Estimates for ideal, clean interfaces

Within surrogate r2SCAN+rVV10, cubic Ca(100) deposited on hexagonal Ru2B3(10-12) is found to have a W_sep of 2.7 J/m2.
Within surrogate r2SCAN+rVV10, monoclinic MoO2(100) deposited on fcc Cu(110) is found to have a W_sep of 1.6 J/m2.
Within surrogate r2SCAN+rVV10, Im-3m Fe(110) on R-3m KLuS2(10-14) (remark: this method failed a lab check: work of separation) is found to have a W_sep of 1.2 J/m2.
Within surrogate r2SCAN+rVV10, the interface between AgMg(110) and Sn-terminated 211 MAX-type Zr2SnC(0001) (remark: this method has passed no lab check, and failed one on pairs that react) is found to have a W_sep of 2 J/m2.
Within surrogate r2SCAN+rVV10, hexagonal Nb4AlC3(0001) deposited on hexagonal TaSi2(10-10) is found to have a W_sep of 4.1 J/m2.
the interface between CuAu(101) and fluorite-type NiSi2(110) was studied in surrogate r2SCAN+rVV10 (remark: this method has passed no lab check, and failed one on pairs that react), where its W_sep equals 2.5 J/m2.
the interface between Ni(111) and TaN(110) (rock salt type) was studied in surrogate r2SCAN+rVV10 (remark: this method has passed no lab check, and failed one on pairs that react), where its W_sep equals 4 J/m2.
Fm-3m Co(100) on Pm-3m HoHg(100) was studied in surrogate r2SCAN+rVV10, where its W_sep equals 3.3 J/m2.
L12 ThRh3(111) deposited on cubic Pd3Sn(111) was studied in surrogate r2SCAN+rVV10, where its W_sep equals 3.6 J/m2.
Within surrogate r2SCAN+rVV10, rhombohedral Pt2Te3(0001) deposited on hexagonal SrPd5(10-10) is found to have a W_sep of 1.7 J/m2.
Nb(110) on Co-ended CoSi(111) (FeSi structure) was studied in surrogate r2SCAN+rVV10 (remark: this method has passed no lab check, and failed one on pairs that react), where its W_sep equals 4.3 J/m2.
Within surrogate r2SCAN+rVV10, Cmcm Pd3S(110) on Pnma GdScO3(001) (remark: this method failed a lab check: work of separation) is found to have a W_sep of 1.7 J/m2.
cubic CoSi2(111) deposited on monoclinic Cu2SnS3(010) was studied in surrogate r2SCAN+rVV10 (remark: this method failed a lab check: work of separation), where its W_sep equals 1.4 J/m2.
CsCl-type ErMg(100) deposited on CaF2-type NiSi2(110) was studied in surrogate r2SCAN+rVV10, where its W_sep equals 3.2 J/m2.
CsCl-type TiTc(110) deposited on hexagonal Nd(0001) was studied in surrogate r2SCAN+rVV10, where its W_sep equals 3.2 J/m2.
cubic Li2AgSb(110) deposited on tetragonal SnO2(100) was studied in surrogate r2SCAN+rVV10, where its W_sep equals 1.5 J/m2.